A fitted model's guesses for real and hypothetical materials (not simulated directly):

At the ML-r2SCAN meta-GGA level, monoclinic CuAcIO₆ (C2) shows an estimated Eg of 1.13 eV. At the ML-r2SCAN with HSE06 band edges level, a Dy atom occupying an O lattice site (Dy_{O}) in orthorhombic Y₂Se₃O₁₂ (Pba2) (remark: further charges may be stable; 4f levels left out) shows an ε(+/0) − Ev of 3.37 eV. According to ML-r2SCAN meta-GGA, AgCuS (Cmcm) has an average electron effective mass of 0.37 m0. According to ML-r2SCAN meta-GGA, a dilute Sn dopant in cubic Pt (Fm3̄m) has a heat of solution with respect to the pure elemental solute of -1.45 eV. At the ML-r2SCAN meta-GGA level, trigonal TiHf₂Ge₃ (P3̄m1) shows a resistivity ρ at 300 K of 30.1 μΩ cm. According to ML-r2SCAN, quasi-harmonic to first order, rhombohedral Ba₂GeO₃ (R3̄m) has an average linear CTE at 300 K (r2SCAN) of 15.2 ×10⁻⁶ K⁻¹. According to ML-DD-RSH-CAM, the Cs vacancy (V_{Cs}) in orthorhombic PuLiCsSe₃ (Cmcm) (remark: further charges may be stable) has an ε(0/-) − Ev of 0.47 eV. According to ML-r2SCAN meta-GGA, a dilute Ir dopant in fcc Sn has a heat of solution with respect to the pure elemental solute of 0.40 eV. According to ML-r2SCAN+rVV10, the PtGe₂(110)/Cu(100) interface, coincidence cell 4 (remark: this method failed a lab check) has an interface separation energy of 2.28 J/m2. According to ML-r2SCAN with HSE06 band edges, HfNi₂Si₂/ZnO(101̄0) (remark: this method failed a lab check) has a Schottky barrier Φn of -0.31 eV. At the ML-r2SCAN, quasi-harmonic to first order level, tetragonal CdZnCo₂ (P4/mmm) shows an average linear CTE at 300 K (r2SCAN) of 16.3 ×10⁻⁶ K⁻¹. At the ML-r2SCAN+rVV10 level, a stack of two HfTe₂ monolayers (remark: this method failed a lab check) shows a separation work of 0.310 J/m2.